Crystal  Method  Remark  Gate electrode EWF [eV]
crystalline Ru3Ti on amorphous HfO2  ML-DFT-r2SCAN  a learned potential made the glass; this method failed a lab check  4.3
amorphous ZrO₂ with a crystalline Si₃AlC₄ overlayer  ML-DFT-r2SCAN  a learned potential made the glass; this method failed a lab check  3.8
amorphous Al₂O₃ with a Sb₃Nb overlayer  ML-DFT-r2SCAN  a learned potential made the glass; this method failed a lab check  4.7
OsCu on amorphous HfSiO4  ML-DFT-r2SCAN  a learned potential made the glass; this method failed a lab check  4.4
amorphous HfO₂ with a crystalline TaV overlayer, interfacial oxygen 4.5 nm⁻²  ML-DFT-r2SCAN  a learned potential made the glass; this method failed a lab check  3.9
amorphous ZrO₂ with a Mg₃Cu overlayer  ML-DFT-r2SCAN  a learned potential made the glass; this method failed a lab check  3.5
Ca3Cr on amorphous Al2O3  ML-DFT-r2SCAN  a learned potential made the glass; this method failed a lab check  3.3
amorphous Al₂O₃ with a Ru₃Bi overlayer  ML-DFT-r2SCAN  a learned potential made the glass; this method failed a lab check  4.3